Values estimated by a neural network for real and hypothetical materials (not calculations).

At the ML-r2SCAN level, calcium indium sulfide (CaIn2S4) (Pnma) shows an effective mass of holes of 1.41 m_e.

At the ML-r2SCAN+rVV10 level, SiH7F5Mo4Zr (Pnma) shows an effective mass of holes of 2.41 m_e.

At the ML-r2SCAN level, Sr3KSbO6 (C2/c) shows an effective mass of holes of 4.9 m_e.

At the ML-r2SCAN level, TbCuB5O10 (Ibam) shows an effective mass of holes of 9.5 m_e.